Surrogate-model predictions

We ran surrogate HSE06 on a nearest-neighbor pair of interstitial Cr and substitutional C on the O sublattice in rock-salt MgO (remark: shallow levels aren't counted) and found that its energy of the -1/-2 transition above the valence band top is 6.32 eV.

When W in place of one Mo atom beside a K_Mo substitution in 2H-MoS2 is calculated with ML-estimated HSE06 (remark: shallow levels aren't counted), the transition level above valence band (-2/-3) is 1.11 eV.

When Sc in place of one In atom next to a F interstitial in c-In2O3 is calculated with ML-estimated HSE06, the binding energy (positive if they attract) (Sc_In(+1) + F_i(0) → Sc_In–F_i(+1)) is 0.57 eV.

When the nearest-neighbour pair of interstitial Fe and substitutional Lu on the Al site in wurtzite AlN in P63mc is calculated with surrogate HSE06, the reaction energy gain for Lu_Al(0) + Fe_i(+2) → Lu_Al–Fe_i(+2) is 0.35 eV.

We ran ML-HSE06 on an As_Zr substitution paired with a F_i interstitial in m-ZrO2 and found that its binding energy (positive if they attract) (As_Zr(+1) + F_i(+1) → As_Zr–F_i(+2)) is 0.14 eV.

We ran surrogate HSE06 on Al on Hf's site next to Nb on Hf's site in ferroelectric orthorhombic HfO2 (remark: shallow levels aren't counted) and found that its -3/-4 thermodynamic level (from VBM) is 5.8 eV.

We ran ML-predicted HSE06 on Li replacing an Al atom next to interstitial F in α-Al2O3 (remark: shallow levels aren't counted) and found that its thermodynamic 0/-1 level above the valence band is 1.34 eV.

When a Si_Ga substitution next to an In vacancy in InGaZnO4 in P2/m (an ordered alloy) is calculated with estimated HSE06 (remark: shallow levels aren't counted), the +2/+1 level, VBM-referenced is 0.03 eV.

When the Zn_Ge-O_i complex in Ge-I is calculated with surrogate HSE06, the pair binding energy (Zn_Ge(-2) + O_i(0) + 2 h⁺ → Zn_Ge–O_i(0)) is 0.21 eV.

When Se_i with charge 0 in Ga2O3 in C2/m (β-phase) is calculated with surrogate r2SCAN, the hopping barrier for long-range diffusion is 0.36 eV.

We ran ML-predicted HSE06 on a complex of substitutional W on the Ga site and Ge occupying one Ga site at nearest-neighbour separation in cubic GaAs and found that its binding energy of the pair in charge state +2 is -0.21 eV.

When vacancy-mediated Cu diffusion in SnO2 in P42/mnm (rutile, on Sn's site, paired with a vacancy of Sn, charge -6) is calculated with surrogate HSE06, the migration barrier is 2.02 eV.

When Li on the Zr sublattice next to Re occupying one Zr site in HfZrO4 in Pc (an ordered alloy) is calculated with ML-HSE06, the binding energy (positive if they attract) (Li_Zr(-3) + Re_Zr(-1) → Li_Zr–Re_Zr(-4)) is -0.25 eV.

When the Ge_C–V_C complex in rock-salt TaC is calculated with estimated r2SCAN, the energy barrier for diffusion (excluding formation) is 5.59 eV.

We ran ML-predicted HSE06 on Al at a Si site next to Mg replacing a C atom in 4H-SiC and found that its binding energy (attraction positive) for Al_Si(-1) + Mg_C(+1) → Al_Si–Mg_C(0) is 1.04 eV.

When the nearest-neighbour pair of S on the O sublattice and substitutional F on the O site in bixbyite Y2O3 is calculated with surrogate HSE06, the neutral complex dissociation energy is 0.25 eV.

When the nearest-neighbour configuration of Mn at a site normally held by Ga and substitutional Fe on the Ga site in alpha-GaN is calculated with estimated HSE06 (remark: shallow levels aren't counted), the transition level above valence band (+1/0) is 0.92 eV.

We ran ML-predicted HSE06 on a complex of an extra, interstitial carbon atom and an extra, interstitial copper atom in diamond and found that its binding energy for C_i(0) + Cu_i(+1) → C_i–Cu_i(+1) is 2.21 eV.

When Hf occupying one Be site in the first coordination shell of the Na_Be substitutional defect in wurtzite BeO is calculated with ML-HSE06, the binding energy for Hf_Be(+2) + Na_Be(-1) → Hf_Be–Na_Be(+1) is 1.38 eV.

We ran ML-predicted HSE06 on In on Zn's site next to interstitial F in wurtzite ZnO and found that its binding energy for all-neutral constituents is 2.65 eV.

When the Mg_Si-Zn_Si complex in beta-Si3N4 in P63/m is calculated with estimated HSE06 (remark: shallow levels aren't counted), the E_C − ε(-1/-2) is 4.45 eV.

When a Be atom at an interstitial site beside Mg replacing a Zn atom in ZnTe in F-43m is calculated with ML-predicted HSE06, the binding energy (positive if they attract) (Mg_Zn(0) + Be_i(+2) → Mg_Zn–Be_i(+2)) is 0.12 eV.

When a vacancy of O next to interstitial Li in α-quartz SiO2 is calculated with estimated HSE06 (remark: shallow levels aren't counted), the ε(+3/+1) − E_V is 1.69 eV.

We ran ML-estimated HSE06 on a Mn atom at an interstitial site beside Ag on the In site in zinc-blende InP in F-43m and found that its binding energy of the complex formed via Ag_In(-1) + Mn_i(+2) → Ag_In–Mn_i(+1) is 1.35 eV.

We ran ML-estimated HSE06 on a complex of Ga substituting for O and Hf at a site normally held by La at nearest-neighbour separation in hexagonal La2O3 in P-3m1 and found that its neutral binding energy is 2.84 eV.

We ran estimated HSE06 on a single Sb atom replacing Sc directly beside a vacancy on the Sc sublattice in bixbyite Sc2O3 and found that its pair binding energy for a Fermi level at mid-gap is 1.84 eV.

When Mo(i) in the +3 charge state in GeO2 (α-quartz) is calculated with ML-estimated r2SCAN, the migration energy is 1.12 eV.

We ran ML-predicted HSE06 on substitutional silver on the silicon sublattice paired with a carbon interstitial in silicon and found that its reaction energy gain for Ag_Si(0) + C_i(+1) → Ag_Si–C_i(+1) is 1.38 eV.

We ran surrogate HSE06 on diffusing Zr interstitials carrying total charge +2 in TiO2 (rutile) and found that its migration enthalpy is 1.71 eV.

We ran ML-estimated HSE06 on a vacant W site beside a Ga_W substitution in 2H-WSe2 in P63/mmc (remark: shallow levels aren't counted) and found that its -1/-2 thermodynamic level below the CBM is 0.79 eV.

We ran estimated HSE06 on O substituting for Ge next to Zr replacing a Si atom in zinc-blende SiGe in F-43m (an ordered alloy) (remark: shallow levels aren't counted) and found that its 0/-1 level, VBM-referenced is 0.92 eV.